Surrogate-model predictions

Task: estimate the ML-hybrid DFT (HSE06) result for the Ba_Hf-Be_i complex in monoclinic HfO2.
Answer: E_bind (> 0 is attractive) for Ba_Hf²⁻ + Be_i⁰ → (Ba_Hf–Be_i)²⁻ 0.5 eV